Rough figures, taken from calculations and perturbed at random

bixbyite In2O3 (Ia-3), single C atom replacing O directly beside W on the In sublattice
functional: approximate HSE06
remark: a level of C_O–W_In may be missing
binding energy (positive if they attract) (between neutral defects): 2.41 eV

wurtzite GaN (P63mc), Fe_Ga-V_N pair
functional: approximate HSE06
complex binding energy for total charge +3: -0.17 eV

4H-SiC (P63mc), substitutional Ga on the Si site adjacent to S at a site normally held by C
functional: approximate HSE06
defect-pair binding energy for Ga_Si(-1) + S_C(+1) → Ga_Si–S_C(0): 1.07 eV

HfZrO4 (Pc), nearest-neighbor pair of W in place of one Hf atom and N substituting for O, an ordered alloy
functional: approximate HSE06
remark: the host may rearrange around N_O–W_Hf(+7); N_O–W_Hf(+7) may not be converged; the host may rearrange around N_O(+5); N_O(+5) may not be converged; a level of N_O–W_Hf may be missing
binding energy associated with N_O(+5) + W_Hf(+2) → N_O–W_Hf(+7): -0.68 eV

silicon, nearest-neighbor pair of Zn at a Si site and Al replacing a Si atom
functional: approximate HSE06
binding energy (positive if they attract) (Fermi level at the valence band's top): 1.25 eV

θ-Al2O3, one Hf atom in place of a host Al atom and the N-on-O substitution on neighbouring sites
functional: approximate HSE06
binding energy with pair and constituents neutral: 3.91 eV

tetragonal SrTiO3, first-neighbour pair formed by a single H interstitial and Mg at a site normally held by Ti
functional: approximate HSE06
remark: sensitive to the host's soft mode; the perfect host can distort, which the reference lacks
binding energy evaluated at mid-gap: 0.04 eV

HfO2 (Pca21), N on O's site next to a vacancy of O
functional: approximate HSE06
remark: a level of N_O–v_O may be missing
binding energy with the Fermi level at the conduction band's bottom: -0.52 eV

monoclinic ZrO2, nearest-neighbor pair of scandium substituting for zirconium and fluorine replacing an oxygen atom
functional: approximate HSE06
binding energy (positive if they attract) (between neutral defects): 5.1 eV

α-quartz GeO2, N_O-Y_Ge pair
functional: approximate HSE06
remark: N_O–Y_Ge(+3) can rearrange into a lower defect; N_O–Y_Ge(+3) may not be converged; N_O–Y_Ge can rearrange into a lower defect; a lower state of N_O–Y_Ge(+3) may be missing; the host may rearrange around N_O(+2); Y_Ge can rearrange into a lower defect; the host may rearrange around Y_Ge(+1)
complex binding energy for total charge +3: 2.73 eV

β-Ga2O3, Ti on the Ga sublattice and Li on the Ga sublattice side by side
functional: approximate HSE06
binding energy (Fermi level at the conduction band's bottom): 0.36 eV

wurtzite ZnO (P63mc), Ag on the Zn sublattice adjacent to a single Zn interstitial
functional: approximate HSE06
fixed-charge binding energy for Ag_Zn(-1) + Zn_i(+2) → Ag_Zn–Zn_i(+1): 2.39 eV

zinc-blende BAs, Be on B's site next to interstitial H
functional: approximate HSE06
binding energy for E_F pinned at the valence band's top: 1.02 eV

α-quartz SiO2, Al-on-Si substitution directly beside Ge on the Si sublattice
functional: approximate HSE06
binding energy of the -1 complex: -0.09 eV

2H-WS2, H at an interstitial site and one H atom in an interstitial position on neighbouring sites
functional: approximate HSE06
binding energy (positive if they attract) (Fermi level at the conduction band's bottom): 2.21 eV

beta-Si3N4 (P63/m), Ge on Si's site next to a vacancy of Si
functional: approximate HSE06
remark: Ge_Si–v_Si can rearrange into a lower defect; v_Si can rearrange into a lower defect
binding energy of the complex formed via Ge_Si(0) + v_Si(0) → Ge_Si–v_Si(0): 0.94 eV

hexagonal La2O3, V_O-H_i pair
functional: approximate HSE06
binding energy of the -3 complex: 0.05 eV

zinc-blende GaAs, In atom occupying a Ga site next to Zn in place of one Ga atom
functional: approximate HSE06
binding energy of the neutral pair: -0.39 eV

w-AlN, nearest-neighbor pair of an Al vacancy and a Zr_Al substitution
functional: approximate HSE06
remark: v_Al can rearrange into a lower defect
binding energy (positive if they attract) (Fermi level at the conduction band's bottom): 1.19 eV

zinc-blende SiGe, C on Si's site next to a vacancy of Si, an ordered alloy
functional: approximate HSE06
remark: C_Si–v_Si can rearrange into a lower defect; C_Si(0) can rearrange into a lower defect
binding energy for E_F pinned at the valence band's top: -0.1 eV

cubic Sc2O3 (Ia-3), complex of the V_Sc defect and Si occupying one Sc site at nearest-neighbour separation
functional: approximate HSE06
remark: the host may rearrange around Si_Sc–v_Sc(+1)
reaction energy gain for Si_Sc(+1) + v_Sc(0) → Si_Sc–v_Sc(+1): 1.27 eV

periclase (MgO), N-on-O substitution immediately neighbouring a single H interstitial
functional: approximate HSE06
energy gain upon N_O(-1) + H_i(+1) → N_O–H_i(0): 2.32 eV

diamond (C), nearest-neighbor pair of Sn in place of one C atom and Ge on the C site
functional: approximate HSE06
remark: Ge_C–Sn_C(0) may not be converged
binding energy with the Fermi level at the conduction band's bottom: -3.75 eV

hafnon, HfSiO4, La at a site normally held by Hf next to the Ti_Hf substitutional defect
functional: approximate HSE06
binding energy (positive if they attract) (La_Hf(-1) + Ti_Hf(0) → La_Hf–Ti_Hf(-1)): 0.43 eV